Surrogate-model predictions

According to estimated HSE06, Ca at a site normally held by C and a vacancy on the C sublattice on neighbouring sites in 3C-SiC (remark: shallow levels aren't counted) has a +3/+2 thermodynamic level (from VBM) of 0.1 eV. At the surrogate HSE06 level, the Al_Hf-I_O complex in monoclinic HfO2 [P21/c] (remark: shallow levels aren't counted) shows a transition level above valence band (+6/+4) of 0.47 eV. At the ML-HSE06 level, N at an O site paired with an O_i interstitial in monoclinic ZrO2 (remark: shallow levels aren't counted) shows a thermodynamic charge transition level (+2/+1) from the valence band of 2.12 eV. According to estimated HSE06, Lu replacing a C atom paired with a Cr_i interstitial in C [Fd-3m] (remark: shallow levels aren't counted) has an energy of the 0/-1 transition above the valence band top of 4.77 eV. At the ML-estimated HSE06 level, the F_O-La_Al pair in θ-Al2O3 (remark: shallow levels aren't counted) shows a thermodynamic +1/-1 level above the valence band of 5.62 eV. At the ML-estimated HSE06 level, Ga substituting for N and the Fe_i defect side by side in wurtzite AlN (remark: shallow levels aren't counted) shows a +1/0 charge-state transition energy above the VBM of 3.07 eV. At the ML-estimated HSE06 level, the Al_Si-Ca_Si complex in diamond cubic Si (remark: shallow levels aren't counted) shows a 0/-1 level, VBM-referenced of 0.55 eV. At the estimated HSE06 level, the P_N-Y_Ga complex in wurtzite GaN (remark: shallow levels aren't counted) shows a +5/+4 level, VBM-referenced of 0.04 eV. At the estimated HSE06 level, Al on the Ga site paired with a Nb atom occupying a Ga site in beta-Ga2O3 [C2/m] (remark: shallow levels aren't counted) shows a ε(+2/+1) referenced to the valence band edge of 2.8 eV.